Predictions of a model fitted to DFT for possibly hypothetical materials

Rb2MgSn3S8 [R3m] was studied in ML-r2SCAN, where its valence-band hole effective mass equals 1.76 m₀.
Within ML-r2SCAN, CsGa5Hg7Te3S12 [C2] is found to have a valence-band hole effective mass of 1.34 m₀.
orthorhombic K5SiH4 [Pnnm] was studied in ML-r2SCAN, where its valence-band hole effective mass equals 3.6 m₀.
triclinic CoHf3Ti3TaO16 [P1] was studied in ML-r2SCAN+rVV10, where its valence-band hole effective mass equals 6.8 m₀.
Li8Tl2GeAu2Br14 [P-1] was studied in ML-r2SCAN+rVV10, where its valence-band hole effective mass equals 1.51 m₀.
Within ML-r2SCAN+rVV10, Sn13H15SO4 [P-1] is found to have a valence-band hole effective mass of 1.30 m₀.
cubic SrLaAlSnO6 [F-43m] was studied in an ML model of a calculation of effective masses (r2SCAN on HSE06's structure, without spin-orbit coupling), where its average effective mass of holes equals 1.74 m₀.
Li2GaBS4 [I-4] was studied in an ML model of a calculation of effective masses (r2SCAN on HSE06's structure, without spin-orbit coupling), where its average effective mass of holes equals 0.87 m₀.
Within ML-r2SCAN+rVV10, hexagonal La3AgGeSe7 [P6_3] is found to have a valence-band hole effective mass of 1.14 m₀.
monoclinic Ca2AlTaO6 [C2/m] was studied in ML-r2SCAN, where its valence-band hole effective mass equals 1.83 m₀.
Within ML-r2SCAN+rVV10, CsCu2ICl2 [P21/m] is found to have a valence-band hole effective mass of 5.4 m₀.
monoclinic C18H12Br2S4 [P2_1/c] was studied in ML-r2SCAN+rVV10, where its valence-band hole effective mass equals 4.8 m₀.
Within ML-r2SCAN, orthorhombic Na3In(CO3)3 [Ama2] is found to have a valence-band hole effective mass of 7.4 m₀.
triclinic Cs2Li2FeO4 [P-1] was studied in ML-r2SCAN+U, where its valence-band hole effective mass equals 13.1 m₀.
Within ML-r2SCAN+rVV10, C3H5NS2 [P-1] is found to have a valence-band hole effective mass of 4.0 m₀.
Within ML-r2SCAN+U+rVV10, monoclinic Tl2VBr4Cl2 [C2/m] is found to have a valence-band hole effective mass of 1.50 m₀.
rhombohedral barium nickel vanadate [R-3] was studied in ML-r2SCAN+U, where its valence-band hole effective mass equals 4.1 m₀.
Within ML-r2SCAN+U, WV2O6 [C2/m] is found to have a valence-band hole effective mass of 3.3 m₀.
tetragonal Cs2MoOCl5 [I4mm] was studied in ML-r2SCAN+U+rVV10, where its valence-band hole effective mass equals 9.6 m₀.
triclinic NaGaGe3O8 [P-1] was studied in ML-r2SCAN, where its valence-band hole effective mass equals 6.6 m₀.
Within ML-r2SCAN, Y12Ta2WTcO28 [P2] is found to have a valence-band hole effective mass of 22.0 m₀.
Within ML-r2SCAN, triclinic Y4Se7S [P1] is found to have a valence-band hole effective mass of 0.281 m₀.
cubic potassium hexabromotitanate(IV) [Fm-3m] was studied in ML-r2SCAN+rVV10, where its valence-band hole effective mass equals 1.30 m₀.
trigonal LuLi2CrO4 [P-3m1] was studied in ML-r2SCAN+U, where its valence-band hole effective mass equals 6.7 m₀.
Within ML-r2SCAN, monoclinic Ag3(PF6)Br2 [C2/m] is found to have a valence-band hole effective mass of 1.22 m₀.
C16H19FO [P21/m] was studied in ML-r2SCAN+rVV10, where its valence-band hole effective mass equals 9.0 m₀.
ClAuO [P21/m] was studied in ML-r2SCAN+rVV10, where its valence-band hole effective mass equals 1.88 m₀.
Within ML-r2SCAN, tetragonal NaTlCr4O13 [I4/mmm] is found to have a valence-band hole effective mass of 6.1 m₀.
Within ML-r2SCAN, triclinic SrCu(SO4)2 [P-1] is found to have a valence-band hole effective mass of 9.4 m₀.
Within ML-r2SCAN, hexagonal Ba2RhTaO6 [P6_3/mmc] is found to have a valence-band hole effective mass of 3.9 m₀.
Within ML-r2SCAN+U, LiSb2O5 [P1] is found to have a valence-band hole effective mass of 2.77 m₀.
monoclinic Sr9GaSi7As14 [P2/m] (carriers: holes) was studied in ML-HSE06 with spin-orbit coupling where it matters, averaged at 300 K, over all directions, where its average hole effective mass (HSE06) equals 1.03 m₀.